Approximate values: calculated results with some random noise added.

Modelling the Cu interstitial at the interface between Ge and the Si(001) substrate (0.84·10¹⁴ at./cm²) (remark: another sort of site lies lower) with approximate r2SCAN meta-GGA, one finds that the segregation energy from bulk Ge is -0.47 eV.
Entry for B on Ga's site next to C on As's site in zinc-blende GaAs (F-43m): approximate r2SCAN meta-GGA minimum computed energy of the pair at 4.7 Å relative to the pair at its shortest separation (total charge -1) = about -0.55 eV.
The approximate r2SCAN meta-GGA value of the ΔG$_{seg}$ at grain boundaries for Ge in W at 400 K is -1.42 eV.
Our approximate r2SCAN meta-GGA estimate of the partition energy ΔE$_{part}$ (Si$_{0.5}$Ge$_{0.5}$ − Si) for substitutional Tl on Ge or Si sites at the Si$_{0.5}$Ge$_{0.5}$/Si(110) interface (1.19·10¹⁴ at./cm²) (remark: the alloy is an ordered stand-in) is about -0.2 eV.
In approximate HSE06 hybrid DFT, the double acceptor level (-1/-2) above E$_{v}$ associated with a Mg atom occupying a Ga lattice site adjacent to a Li atom occupying a Ga lattice site in wurtzite gallium nitride is 0.4 eV.
Using approximate HSE06 hybrid DFT, we find that the donor level (+1/0) above E$_{v}$ for a Zn atom occupying a Ga lattice site adjacent to an As atom occupying a N lattice site in wurtzite gallium nitride (P6$_{3}$mc, no. 186) (remark: As_N–Zn_Ga can rearrange into a lower defect) is about 0.38 eV.
In the case of a vacancy of C next to interstitial H in 4H-SiC (P63mc), the association energy for (V$_{C}$-H$_{i}$)$^{•••}$ formed from V$_{C}^{••}$ + H$_{i}^{•}$ (energy released on pairing) from approximate HSE06 hybrid DFT is about 1.13 eV.
In the case of a Ti atom occupying a Hf lattice site adjacent to a C atom occupying an O lattice site in hafnia (Pca2$_{1}$, no. 29), the triple acceptor level (-2/-3) above E$_{v}$ from approximate HSE06 hybrid DFT is about 4.67 eV.
In this work, the Φ$_{Bn}$ shift for a-Ti$_{0.33}$Si$_{0.67}$/Si (contact sample 3, dopant: B_Si, plane 3, site 1, NN: 4 Si) at the approximate r2SCAN (VASP, relaxed) level is 0.67 eV.
The approximate HSE06 hybrid DFT prediction for the transition level (0/-2) below E$_{c}$ of interstitial H adjacent to a N vacancy in β-silicon nitride (remark: the host may rearrange around v_N–H_i(0)) is 1.58 eV.
We consider a vacancy of Ga next to interstitial H in beta-Ga2O3 (C2/m) (remark: v_Ga–H_i can rearrange into a lower defect; v_Ga can rearrange into a lower defect), for which the approximate HSE06 hybrid DFT association energy for (V$_{Ga}$-H$_{i}$)′′ formed from V$_{Ga}$′′′ + H$_{i}^{•}$ (energy released on pairing) is 2.2 eV.
Density functional theory with approximate r2SCAN+rVV10 with HSE06 band edges puts the VBM of the bottom layer relative to the top layer for HfS3 on SnS (remark: this method failed a lab check: barrier for holes) at about 1.6 eV.
The approximate r2SCAN meta-GGA result for the segregation energy from bulk InP of Mg in place of Ga or In at the interface of In0.5Ga0.5As on InP(001) (0.72×10¹⁴ per cm²) is about -0.05 eV.
Next is Si on Ga's site next to Zn on Ga's site in β-Ga2O3 (C2/m), where approximate HSE06 hybrid DFT puts the association energy for neutral defects (energy released on pairing) at about 4.17 eV.
For a system consisting of an orthorhombic AlGaN$_{2}$ (100) [wurtzite (11-20)]/rhombohedral CdCN$_{2}$ (01$\bar{1}$2) stack, the approximate r2SCAN+rVV10 with HSE06 band edges VBM of the film relative to the substrate is -0.2 eV.
Approximate HSE06 + spin-orbit coupling VBM of the first layer relative to the second layer for In0.8125Al0.1875As0.1875Sb0.8125/In0.5625Al0.4375Sb on InSb(001): -0.08 eV.
Approximate r2SCAN meta-GGA predicts the segregation energy from bulk Si$_{0.25}$Ge$_{0.75}$ for B_Ge or B_Si at the Ge/Si$_{0.25}$Ge$_{0.75}$(001) heterointerface (0.79·10¹⁴ at./cm²) (remark: the alloy is an ordered stand-in) to be about -0.10 eV.
The minimum computed energy of the pair at 3.86 Å relative to the pair at its shortest separation (total charge 0) obtained with approximate r2SCAN meta-GGA for a N atom occupying an O lattice site adjacent to a Ge atom occupying an Al lattice site in α-aluminum oxide is about 1.11 eV.
